Surrogate-model predictions

According to surrogate HSE, In on Al's site next to Mg on Al's site in alpha-Al2O3 (R-3c) (remark: shallow levels aren't counted) has a transition level above valence band (+2/+1) of 0.05 eV.